hexagonal BN(0001) on ZnAl₂S₄(110) was studied in ML-r²SCAN+rVV10 with HSE06 band edges, where its valence-band offset (film minus the substrate) equals 0.58 eV.